Crystal, Symmetry, Method, Estimated E_g [eV]
Cu2I3LiP4S3, #62, ML-DD-r2SCANH with spin-orbit coupling, 3.08
AtBiSe, #156, ML-hybrid DFT (HSE06), 1.36
Sr3AgBi3H2F18, P-1, ML-hybrid DFT (HSE06), 5.41
NiO22Sr2W11, #6, ML-hybrid DFT (HSE06), 1.02
Ag4KTe8, #12, ML-hybrid DFT (HSE06), 0.00
CsPbS4V, #11, ML-DD-RSH-CAM with spin-orbit coupling, 2.86
ClI4RhSSi2, #1, ML-hybrid DFT (HSE06), 2.24
Ba4C6Ga2Mg2O23Pd, #19, ML-DD-r2SCANH, 5.28
As6ScY5, #12, ML-hybrid DFT (HSE06), 0.00
PbSn3O8, P2/m, ML-hybrid DFT (HSE06), 1.99
Ca2O6TiV, #11, ML-hybrid DFT (HSE06), 2.13
Sc3Te, #63, ML-hybrid DFT (HSE06), 0.00
Be20PoS19, #82, ML-hybrid DFT (HSE06), 3.36
AlIrO11Sr4Tl2, #12, ML-hybrid DFT (HSE06), 0.98
As2Hf4Ru2SbTi, #24, ML-hybrid DFT (HSE06), 0.00
Ni2O12P3Sn, #167, ML-hybrid DFT (HSE06), 0.00
Ge3Ba2, R3, ML-hybrid DFT (HSE06), 0.56
MgO7S2, #2, ML-hybrid DFT (HSE06), 7.84
MgSe7Y4, #8, ML-hybrid DFT (HSE06), 1.43
MnFe2I2Cl6, C2/m, ML-hybrid DFT (HSE06), 1.96
AgAs2Zr6, #189, ML-hybrid DFT (HSE06), 0.00
C4H13GaN2, #2, ML-hybrid DFT (HSE06), 5.69
N6Na3NpPaTa, #14, ML-hybrid DFT (HSE06), 2.02
Am5LaN6, #12, ML-hybrid DFT (HSE06), 0.00